Estimates for ideal, clean interfaces

surrogate r2SCAN+rVV10 run on P-3m1 TiSe2(0001) on P4/nmm AcOBr(001) (remark: this method failed a lab check: work of separation) finished: ideal work of separation = 0.3 J/m^2
surrogate r2SCAN+rVV10 run on hexagonal Ti2InN(0001)/cubic SiC2N4(111) interface (remark: this method failed a lab check: work of separation) finished: ideal work of separation = 2.4 J/m^2
surrogate r2SCAN+rVV10 run on Im-3m Mo(110) on Pnma GaO2H(100) (remark: this method failed a lab check: work of separation) finished: ideal work of separation = 1.4 J/m^2
surrogate r2SCAN+rVV10 run on R-3m PdCoO2(0001) on P-1 Mg2V2O7(001) (remark: this method failed a lab check: work of separation) finished: ideal work of separation = 1.8 J/m^2
surrogate r2SCAN+rVV10 run on cubic MgPd(111)/tetragonal Ni3P(110) interface finished: ideal work of separation = 2.6 J/m^2
surrogate r2SCAN+rVV10 run on monoclinic Sr2Ru3O10(10-1)/tetragonal BaO2(001) interface (remark: this method failed a lab check: work of separation) finished: ideal work of separation = 0.7 J/m^2
surrogate r2SCAN+rVV10 run on C2/m Pt3Si(10-1) on F-43m InSb(110) (remark: this method failed a lab check: work of separation) finished: ideal work of separation = 1.7 J/m^2
surrogate r2SCAN+rVV10 run on half-Heusler YPtSb(110)/orthorhombic Ca3GeO(121) interface finished: ideal work of separation = 1.6 J/m^2